## Sr-terminated SrZrO₃(101) (orthorhombic perovskite structure) with a Nb(110) overlayer
ML-r2SCAN+rVV10 results
remark: this method failed a lab check
work of separation (WoS): 1.29 J/m^2

## GaPO₄(01−12) (berlinite structure) with an Ag(001) overlayer
ML-r2SCAN+rVV10 results
remark: this method failed a lab check
work of separation (WoS): 0.72 J/m^2